A fitted model's guesses for materials that may not exist (not calculations):

Calculations on a film of Pd(111) [Fm-3m] on As2Te3(001) [C2/m] with ML-r2SCAN+rVV10 (remark: this method failed a lab check) yield a work of separation of 2.28 J/m2.
With ML-r2SCAN+rVV10, we obtain for P63/mmc Cd(10-10) on F-43m BAs(110) (remark: this method failed a lab check) a work of separation of 1.07 J/m2.
With ML-r2SCAN+rVV10, we obtain for a film of Pt(110) [Fm-3m] on MgTe2(110) [Pa-3] (remark: this method failed a lab check) a work of separation of 2.55 J/m2.
With ML-r2SCAN+rVV10, we obtain for Fm-3m LaTe(100) on P3221 SiO2(01-11) (remark: this method failed a lab check) a work of separation of 1.40 J/m2.
Calculations on a film of HfB2(10-11) [P6/mmm] on CuAu(110) [P4/mmm] with ML-r2SCAN+rVV10 (remark: this method failed a lab check) yield a work of separation of 3.04 J/m2.
Calculations on a film of BaPd(010) [Cmcm] on Bi(01-12) [R-3m] with ML-r2SCAN+rVV10 (remark: this method failed a lab check) yield a work of separation of 0.96 J/m2.
With ML-r2SCAN+rVV10, we obtain for a film of Ca4As2O(001) [I4/mmm] on CuAlO2(01-12) [R-3m] (remark: this method failed a lab check) a work of separation of 0.79 J/m2.
Calculations on Pm-3n Mo3Ge(110) on P4/mmm Ba2Nb5O9(001) with ML-r2SCAN+rVV10 (remark: this method failed a lab check) yield a work of separation of 2.49 J/m2.
Calculations on a film of HfTe2(0001) [P-3m1] on SrNb2O6(101) [P2_1/c] with ML-r2SCAN+rVV10 (remark: this method failed a lab check) yield a work of separation of 0.28 J/m2.
Calculations on P6422 TaSi2(0001) on Pmc21 AlGaN2(110) [wurtzite (10-10)], fit 2 with ML-r2SCAN+rVV10 (remark: this method failed a lab check) yield a work of separation of 2.49 J/m2.
Calculations on a film of CoSi2(111) [Fm-3m] on CoSn2(100) [I4/mcm] with ML-r2SCAN+rVV10 (remark: this method failed a lab check) yield a work of separation of 1.74 J/m2.
With ML-r2SCAN+rVV10, we obtain for Fm-3m LiI(110) on Fd-3m Ca2Nb2O7(110) (remark: this method failed a lab check) a work of separation of 0.56 J/m2.